Estimated by a model fitted to DFT

[estimated r²SCAN+rVV10] K(111) covered by FeNi(001): work of separation W_sep = 0.9 J m⁻²
[estimated r²SCAN+rVV10] AuSn4(110) covered by AuSn(10-11): work of separation W_sep = 1.2 J m⁻²
[estimated r²SCAN+rVV10] I4/mcm CoSn2(110) on I4/mmm WSi2(110): work of separation W_sep = 2.3 J m⁻²
[estimated r²SCAN+rVV10] ZnRh2O4(100) covered by Ti2C(100) (remark: this method failed a lab check: work of separation): work of separation W_sep = 6.5 J m⁻²
[estimated r²SCAN+rVV10] Ge3N4(10-10) covered by Rh(111) (remark: this method failed a lab check: work of separation): work of separation W_sep = 2.4 J m⁻²
[estimated r²SCAN+rVV10] P42/n Nb3Si(100) on Pm-3m LiTl(110): work of separation W_sep = 1.9 J m⁻²
[estimated r²SCAN+rVV10] SiS2(100) covered by FeSn(0001) (remark: this method failed a lab check: work of separation): work of separation W_sep = 1.5 J m⁻²
[estimated r²SCAN+rVV10] cubic CdSe(100) covered by InTe(100) (remark: this method failed a lab check: work of separation): work of separation W_sep = 0.6 J m⁻²
[estimated r²SCAN+rVV10] PtSi(100) covered by HgIn(01-12): work of separation W_sep = 1.9 J m⁻²
[estimated r²SCAN+rVV10] Pt2Te3(0001) covered by Th(111): work of separation W_sep = 1.7 J m⁻²
[estimated r²SCAN+rVV10] TlCl(110) covered by Pt2Ge3(100) (remark: this method failed a lab check: work of separation): work of separation W_sep = 0.9 J m⁻²
[estimated r²SCAN+rVV10] TiH2(101) covered by ZrPtGe(100): work of separation W_sep = 2.4 J m⁻²
[estimated r²SCAN+rVV10] SrCl2(111) covered by TiRe(111) (remark: this method failed a lab check: work of separation): work of separation W_sep = 0.7 J m⁻²
[estimated r²SCAN+rVV10] Hf(0001) on WO2(111) (tugarinovite structure) (remark: this method has passed no lab check, and failed one on pairs that react): work of separation W_sep = 3.5 J m⁻²
[estimated r²SCAN+rVV10] TlBr(110) covered by Fe3Al(110) (remark: this method failed a lab check: work of separation): work of separation W_sep = 0.9 J m⁻²
[estimated r²SCAN+rVV10] K2O(110) covered by LuVO4(100): work of separation W_sep = 1.2 J m⁻²
[estimated r²SCAN+rVV10] AgGaS2(101) covered by VB2(10-12) (remark: this method failed a lab check: work of separation): work of separation W_sep = 2.4 J m⁻²
[estimated r²SCAN+rVV10] La2O2S(0001) covered by MoSi2(110) (remark: this method failed a lab check: work of separation): work of separation W_sep = 1.2 J m⁻²
[estimated r²SCAN+rVV10] TaN(11-20) (P-62m) covered by SrGa4(101): work of separation W_sep = 1.5 J m⁻²
[estimated r²SCAN+rVV10] FeB(110) covered by ZrTe3(001): work of separation W_sep = 1.2 J m⁻²
[estimated r²SCAN+rVV10] ZrRu(110) covered by As(0001): work of separation W_sep = 2.2 J m⁻²
[estimated r²SCAN+rVV10] A15 W(111) covered by Tb(0001): work of separation W_sep = 4.4 J m⁻²
[estimated r²SCAN+rVV10] RuSb2(010) covered by TlCl(110): work of separation W_sep = 0.6 J m⁻²
[estimated r²SCAN+rVV10] ZnAl2Se4(100) covered by TiTc(100) (remark: this method failed a lab check: work of separation): work of separation W_sep = 1.6 J m⁻²